Estimated by a model fitted to DFT

| Compound | Space group | System | Method | Remark | Result |
|---|---|---|---|---|---|
| monoclinic Ga2O3 | - | Fe interstitial paired with the vanadium interstitial | ML-predicted HSE06 | shallow levels aren't counted | transition level above valence band (+1/0) 3.97 eV |
| monoclinic ZrO2 | P21/c | Te on O's site next to interstitial N | estimated HSE06 | shallow levels aren't counted | transition level above valence band (+3/+1) 1.89 eV |
| theta-Al2O3 | - | Re at the Al position paired with W at the Al position | estimated HSE06 | shallow levels aren't counted | transition level above valence band (+2/+1) 3.25 eV |
| ZnSe | F-43m | Ru migration by the interstitial mechanism, zinc-blende, charge +4 | surrogate HSE06 | - | migration barrier 1.49 eV |
| Ge | - | interstitial K diffusion, q=+1 | surrogate r²SCAN | - | migration barrier 1.29 eV |
| m-HfO2 | - | Mo at the Hf position paired with the Li interstitial | ML-estimated HSE06 | - | binding energy (positive if they attract) (between neutral defects) 1.37 eV |
| C | Fd-3m, No. 227 | substitutional Ag paired with the C self-interstitial | estimated HSE06 | - | binding energy (positive if they attract) (between neutral defects) 5.13 eV |
| GaAs | - | C–vacancy pair moving on the As sublattice, q=0 | estimated HSE06 | - | migration barrier 2.58 eV |